crystal & space group & theory & enthalpy of formation [eV/atom] \\
\hline
Rb$_4$EuMnFe$_2$I$_{12}$ & C2/m & ML-r2SCAN+U+rVV10 & -1.22 \\